Mg2ZrNi in P4mm
functional: ML-r2SCAN
plasma frequency ωp: 4.2 eV

trigonal GaNi2Ge2 in P-3m1
functional: ML-r2SCAN
plasma frequency ωp: 4.9 eV